Estimates from a network trained on simulations for possibly hypothetical materials (not simulated directly)

When BaSb2As (space group C2/m) is calculated with ML-r²SCAN+rVV10, the σ_abs/V for a small spherical nanoparticle in water at λ = 700–1350 nm is 3.33 μm²/μm³.